However they are worded, all statements below give machine-learned estimates of the named method's results, not calculations or measurements. Some random noise has been added.

For a system consisting of the nearest-neighbour configuration of H at an interstitial site and a vacancy on the O sublattice in bixbyite Y2O3 (remark: all defects neutral), the surrogate HSE06 pair binding energy is about 4.0 eV.
Within the surrogate HSE06 approximation, the pairwise binding energy for a single Cl interstitial directly beside As on the O sublattice in anatase TiO2 (remark: all defects neutral) takes the value 2.65 eV.
If surrogate HSE06 is used for the 1NN complex of an interstitial Al atom with C substituting for F in CaF2, the resulting association energy (energy released on pairing, with all species neutral) is 4.33 eV.
In this work, the binding energy (energy released when two neutral defects form a neutral pair) for InGaAs2 containing substitutional Cr on the In site and a single S atom replacing As as nearest neighbours at the surrogate HSE06 level is 0.1 eV.
The entry for the F monovacancy immediately neighbouring the Sc-on-Ca substitution in CaF2 records the surrogate HSE06 binding energy (energy released when two neutral defects form a neutral pair) as 0.11 eV.
Within surrogate HSE06, the defect-pair binding energy for the nearest-neighbour pair of the Zn_i defect and an interstitial Ru atom in zinc-blende AlAs (remark: all defects neutral) comes to 0.73 eV.
Next is the first-neighbour pair formed by a single Nb interstitial and the vanadium-on-Sr substitution in SrTiO3, where surrogate HSE06 puts the defect-pair binding energy (all species neutral, positive for attraction) at 4.2 eV.
In the case of the Sb-on-O substitution immediately neighbouring the P_Sn substitutional defect in SnO2 (P42/mnm), the neutral-state binding energy from surrogate HSE06 is 3.1 eV.
Surrogate HSE06 puts the neutral binding energy (referenced to the two isolated neutral defects, positive if pairing is favoured) for a complex of the Zn-on-Al substitution and a single Bi atom replacing Al at nearest-neighbour separation in α-Al2O3 at 5.31 eV.
Next is Si substituting for O adjacent to the Se-on-O substitution in CeO2, where surrogate HSE06 puts the pair binding strength (energy by which the neutral pair lies below its separate neutral constituents) at 0.25 eV.
Property: binding energy (drop in energy from two distant neutral defects to one neutral pair); system: a single S vacancy adjacent to a single Au adatom in monolayer WS2; surrogate HSE06 value: about 2.8 eV.
